crystal & symmetry & case & functional & remark & result \\
\hline
Ga2O3(01-12) [R-3c]/MoTe2(0001) [P6_3/mmc] & - & - & ML-r²SCAN+rVV10 with HSE06 band edges & - & valence offset (film less substrate) -2.6 eV \\
amorphous Ta39La34Si20Hf7 oxide & - & - & ML-r²SCAN+rVV10 & a learned potential made the glass & density 6.5 g/cm³ \\
Ti2Ni (110) & Fd-3m & - & ML-r2SCAN & - & adsorption energy of H2O by r2SCAN -1.2 eV \\
Ag2CaSnTe4 & I-4 & - & ML-r2SCAN & - & electronic permittivity 8 \\
K4AgPu3O12 (131) & C2/m & - & ML-r²SCAN+U & - & ionization potential 5.1 eV \\
Ag4Cu3F10 & Immm & - & ML-r²SCAN+U & - & shear modulus 14 GPa \\
Th3Rh2Sn7 & Cmmm & - & ML-r2SCAN & - & plasma frequency 3.2 eV \\
Pnma TiSi(210) on I4/mcm Ta2B(001) & - & - & ML-r²SCAN+rVV10 & this method failed a lab check & work of separation 4.2 J/m² \\
Ca3SbP & Pmmn & (001) surface & ML-r²SCAN+rVV10 & - & surface energy 0.7 J/m2 \\
CsAg4S3 & P4/mmm & - & ML-r2SCAN & - & predicted band gap 0.0 eV \\
Y2Co5Ge4 & Fmmm & Ge diffusing interstitially, path: the easiest & ML-r²SCAN on a learned potential's paths & - & migration barrier 0.7 eV \\
Rh3Ti on amorphous HfSiO4 & - & - & ML-r2SCAN & a learned potential made the glass; this method failed a lab check & effective work function 4.6 eV \\
amorphous Hf87Sn10Sr3 oxide & - & - & ML-r2SCAN & a learned potential made the glass & static dielectric constant 18 \\
ordered In0.5Ga0.5F2 & C2/m & - & ML-HSE06 & - & predicted band gap 3.3 eV \\
monolayer GeS on Nb(110) & - & - & ML-r²SCAN+rVV10 with HSE06 band edges & this method failed a lab check & electron barrier 1.1 eV \\
K2La4UBe2O12 & I4/mmm & K diffusing interstitially, ion charge: 1, path: the easiest & ML-r²SCAN on a learned potential's paths & - & migration barrier 0.3 eV \\